Output of a DFT surrogate (not calculations):

We ran ML-r2SCAN+rVV10 on amorphous Si87Na13 oxynitride with 49% N (remark: a learned potential made the glass) and found that its mean nearest-neighbour bond distance is 1.82 Å.

We ran ML-r2SCAN+rVV10 on C₁₆H₆CoSe₁₀ (P2₁/c, No. 14) and found that its rate of change of the band gap with pressure is -27 meV/GPa.